compound	functional	remark	n-SBH [eV]
Im-3m W(110) on Imm2 SrSi6P8(100)	ML-r²SCAN+rVV10 with HSE06 band edges	this method failed a lab check	0.45